Approximate values: calculated results with some random noise added.

Approximate r2SCAN+rVV10 with HSE06 band edges puts the conduction-band offset (YOBr minus HfS2) for yttrium oxybromide/hafnium disulfide bilayer at about 2.56 eV.
Density functional theory with approximate r2SCAN+rVV10 with HSE06 band edges puts the valence-band offset (GeI2 minus SnSe2) for tin diselenide/germanium diiodide bilayer (remark: this method failed a lab check: barrier for holes) at about 0.2 eV.
For the metastable ε(+/0) − Ev of interstitial H in A-La2O3, approximate HSE06 yields about 5.2 eV.
The approximate r2SCAN+rVV10 with HSE06 band edges data give the valence-band offset (PtO2 minus arsenene) for arsenene on PtO2 (remark: this method failed a lab check: barrier for holes) as about -2.13 eV.
Going by approximate r2SCAN, the lowest energy found relative to the nearest-neighbour configuration for defects 4.5 Å apart in charge state +1 for a defect pair of an O-for-N substitution and an As-for-N substitution in wurtzite GaN should be about 0.08 eV.
Approximate r2SCAN+rVV10 with HSE06 band edges Schottky barrier height for electrons for Pm-3m FeNi3(110) on Fm-3m NiO(100) (remark: this method failed a lab check: a barrier's change between two metals on one substrate): about 2.32 eV.
With approximate r2SCAN+rVV10 with HSE06 band edges, the conduction-band offset (CsBr minus InP) for cubic indium phosphide (110) with a cubic cesium bromide (110) overlayer is 1.98 eV.
The ε(−/3−) − Ev that approximate PBE0 assigns to a defect pair of a Ge-for-Si substitution and a B-for-Si substitution in beta-Si3N4 (remark: some electrons of B_Si–Ge_Si(-3) may be the host's own) is 5.79 eV.
The approximate HSE06 result for the metastable Ec − ε(2−/3−) of a defect pair of a Ga monovacancy and a Zn antisite on the Ga site in InGaZnO4 (P2/m, monoclinic, alloy in an ordered configuration) is 1.31 eV.
As for cubic SrPd2(100) on top of tetragonal tin monoxide (001) (remark: this method failed a lab check: work of separation), the separation work with approximate r2SCAN+rVV10 comes out at 1.36 J m⁻².
Approximate HSE06 puts the metastable ε(3+/2+) − Ev for a defect pair of an O monovacancy and a Sn-for-In substitution in InGaZnO4 (P2/m, monoclinic, alloy in an ordered configuration) at about 2.42 eV.
Checked the approximate PBE0 ε(0/−) − Ev for Na on Ca's site next to O on F's site in CaF2 (Fm-3m) (remark: the host may rearrange around Na_Ca–O_F(0)) and got 2.7 eV.
The approximate HSE06 number for the migration barrier within the (0 0 1) plane of Au migration by the interstitial mechanism in WS2 (P63/mmc, bulk 2H, charge +1) (remark: r2SCAN's barrier changed by -0.10 eV from the smaller supercell to the larger, so it may not be converged in the cell's size) is 0.31 eV.
